# Properties predicted by machine learning for known or invented materials (not simulated directly)

[ML-r2SCAN meta-GGA] Hf2Ti3Ir (P6_3/mmc): interband ε2 (3 eV) = 15.8
[ML-r2SCAN meta-GGA] YIrSi (Pnma): interband ε2 (3 eV) = 13.7
[ML-r²SCAN+rVV10] Ca9Sc3Sb10P5 (R3m): interband ε2 (3 eV) = 12.0
[ML-r2SCAN meta-GGA] CuAg2 (I4/mmm): interband ε2 (3 eV) = 3.47
[ML-r2SCAN meta-GGA] Sr3In12Co2Ni2Ag12 (P4/mmm): interband ε2 (3 eV) = 9.4
[ML-r2SCAN meta-GGA] Sr15Ca8Sn12Pt10 (P4mm): interband ε2 (3 eV) = 8.3
[ML-r2SCAN meta-GGA] CaLa3Sn12 (P4/mmm): interband ε2 (3 eV) = 10.3
[ML-r2SCAN meta-GGA] Ba10Sr2Cu2Ir (Immm): interband ε2 (3 eV) = 4.59
[ML-r2SCAN meta-GGA] Ca3LaNb13Au9 (Immm): interband ε2 (3 eV) = 14.1
[ML-r2SCAN meta-GGA] MgAuAl4 (F-43m): interband ε2 (3 eV) = 19.2
[ML-r2SCAN meta-GGA] Ta3GaC (Cmcm): interband ε2 (3 eV) = 15.2
[ML-r2SCAN meta-GGA] Nb12TiPt3 (Pmmm): interband ε2 (3 eV) = 17.7
[ML-r2SCAN meta-GGA] Zn3TaPt12 (P4/mmm): interband ε2 (3 eV) = 17.2
[ML-r2SCAN meta-GGA] Ag2InSn2 (P-1): interband ε2 (3 eV) = 9.4
[ML-r2SCAN meta-GGA] Y3Ni8Cu (R3m): interband ε2 (3 eV) = 11.9
[ML-r2SCAN meta-GGA] Sr3IrPtAgIn3 (P-6): interband ε2 (3 eV) = 8.8